At the ML-r2SCAN+rVV10 shifted to the HSE06 gap level, Rb3MoOS4H (space group Pmn2_1) shows a refractive index at 589 nm (along c) of 2.14. At the ML-r2SCAN+rVV10 shifted to the HSE06 gap level, Bi2CdTe4 (space group C2/m) shows a refractive index at 589 nm (along c) of 6.06. At the ML-r2SCAN+U shifted to the HSE06 gap level, NiY2SiO6 (space group Cmc2_1) shows a refractive index at 589 nm (along c) of 1.86. At the ML-r2SCAN shifted to the HSE06 gap level, KCaCO3F (space group P-6m2) shows a refractive index at 589 nm (along c) of 1.49. At the ML-r2SCAN+U shifted to the HSE06 gap level, BeAsCrO4 (space group Imma) shows a refractive index at 589 nm (along c) of 2.17. According to ML-r2SCAN+U shifted to the HSE06 gap, HgNa2Si2O6 (space group P2_1/m) has a refractive index at 589 nm (along c) of 1.71. At the ML-r2SCAN shifted to the HSE06 gap level, ZnMoO3 (space group Pbca) shows a refractive index at 589 nm (along c) of 2.76. At the ML-r2SCAN shifted to the HSE06 gap + SOC level, BiGa3B4S12 (space group R32) shows a refractive index at 589 nm (along c) of 2.67. According to ML-r2SCAN+rVV10 shifted to the HSE06 gap, K2CaPbBr6 (space group Cc) has a refractive index at 589 nm (along c) of 1.89. At the ML-r2SCAN shifted to the HSE06 gap level, FeP4O11 (space group P2_1/c) shows a refractive index at 589 nm (along c) of 1.61. According to ML-r2SCAN shifted to the HSE06 gap, Co2PdRb2S4 (space group Fmmm) has a refractive index at 589 nm (along c) of 2.69. According to ML-r2SCAN+U shifted to the HSE06 gap, Pt2Ca3O7 (space group Cmcm) has a refractive index at 589 nm (along c) of 2.45. At the ML-r2SCAN shifted to the HSE06 gap level, Sc3RhO6 (space group R-3) shows a refractive index at 589 nm (along c) of 2.17. At the ML-r2SCAN shifted to the HSE06 gap level, Eu2SiMoO8 (space group Aea2) shows a refractive index at 589 nm (along c) of 2.04. According to ML-r2SCAN shifted to the HSE06 gap, Rb2CdIrF8 (space group Cmmm) has a refractive index at 589 nm (along c) of 1.58. According to ML-r2SCAN shifted to the HSE06 gap, HfGa2MgN4 (space group I-42m) has a refractive index at 589 nm (along c) of 2.35.